Calculated results with some random noise added

Compound, Space group, System, Functional, Remark, Result
lanthanum oxide (La2O3), #164, "vacancy-assisted diffusion of substitutional F on O sites, hexagonal, triply positive", approximate r²SCAN, "The guest and the vacancy have formal charges of one sign, so they may repel, and be kept together only by the definition", 2D migration barrier in the (0 0 1) plane 0.44 eV
calcium fluoride (CaF2), #225, "interstitial Sn (Sn_{i}) diffusion, fluorite-type, doubly positive", approximate HSE06, "r2SCAN's barrier changed by -0.37 eV from the smaller supercell to the larger, so it may not be converged in the cell's size", migration barrier in all three dimensions 2.2 eV
YOF, R-3m, "Ni migration by the interstitial mechanism, rhombohedral, charge 0", approximate HSE06, -, 2D migration barrier in the (0 0 1) plane 0.67 eV
lithium tantalate (LiTaO3), #161, "interstitial Cl (Cl_{i}) diffusion, rhombohedral, singly negative", approximate r²SCAN, In r2SCAN another form that isn't compact lies up to 0.3 eV below the one that the barrier counts from, migration barrier in all three dimensions 1.25 eV
InGaAs2, #115, "interstitial Cr (Cr_{i}) diffusion, ordered zinc-blende, singly positive, unpaired electrons: 5", approximate r²SCAN, -, 2D migration barrier in the (0 0 1) plane 0.04 eV
ZrO2, P21/c, "F migration by the vacancy mechanism, monoclinic, on O's site, paired with a vacancy of O, charge +3", approximate r²SCAN, "The guest and the vacancy have formal charges of one sign, so they may repel, and be kept together only by the definition", 2D migration barrier in the (1 0 0) plane 1.01 eV
silicon carbide (SiC), #216, "vacancy-assisted diffusion of substitutional Al on Si sites, 3C, doubly negative, unpaired electrons: 3", approximate r²SCAN, "The lowest form has the vacancy as far from the guest as the definition allows, so they may repel, and be kept together only by the definition; If the spin changes on the way, to 1 unpaired electrons, the barrier in r2SCAN could be as low as 3.68 eV; If the spin changes on the way, to 1 unpaired electrons, the barrier in HSE06 could be as low as 3.61 eV", migration barrier in all three dimensions 4.02 eV
YF3, Pnma, "Cu migration by the interstitial mechanism, orthorhombic, charge +1", approximate HSE06, -, migration barrier height along [0 1 0] 0.58 eV